Every entry in this file is a machine-learned estimate of what the listed functional would return, not a calculated or measured result. Some random noise has been added.

Within ML-predicted r2SCAN+rVV10, the separation energy per unit area (after relaxation, impurity kept on the side that minimizes the energy) for Sn(100)/HfSi(210) (FeB structure) with Cl at 4.7 atoms per nm² between film and substrate (remark: this method has passed no lab check, and failed one on pairs that react) comes to 0.5 J/m².
The interfacial work of separation that ML-predicted r2SCAN assigns to the K(110)/TiAl-ended Ti3AlC(001) (antiperovskite structure) interface after the addition of 10.8 Mn atoms per square nanometre (remark: not checked against measurements) is 0.9 J/m2.
ML-predicted r2SCAN+rVV10 puts the relaxed separation energy per unit area for Pd(111) in contact with ZrO2(001) (tetragonal zirconia structure) across an interface containing 7.7 B atoms per square nanometre (remark: this method failed a lab check: a work of adhesion's change between two substrates) at 1.8 J/m2.
Evaluating the relaxed work of separation (cost per unit area of detaching the film, with the impurity on the more favourable face) for a layer of Nb(110) on a substrate of YB-ended aluminium diboride-type YB2(11-21) with F at a dose of 1.0e15 cm^-2 sandwiched between them (remark: this method has passed no lab check, and failed one on pairs that react) with ML-predicted r2SCAN+rVV10 gives about 1.6 J/m².
Within the ML-predicted r2SCAN approximation, the relaxed interfacial work of separation for delafossite-type PdCoO2(01-12) coated with Pd(111), with 13.5 atoms/nm² of Al at the boundary (remark: not checked against measurements) takes the value about 2.7 J/m2.
Within the ML-predicted r2SCAN+rVV10 approximation, the relaxed adhesion energy (work per area to split the interface, minimized over which surface keeps the impurity) for Ni(111) on baddeleyite-type ZrO2(001) with 9.9 O atoms per square nanometre between them (remark: this method failed a lab check: a work of adhesion's change between two substrates) takes the value about 1.0 J/m2.
[ML-predicted r2SCAN+rVV10] The relaxed adhesion energy (work per area to split the interface, minimized over which surface keeps the impurity) for Zn(0001) bonded to C-ended tungsten carbide-type WC(0001) with O at 3.9 atoms per nm² in between (remark: this method has passed no lab check, and failed one on pairs that react) is 2.4 J/m².
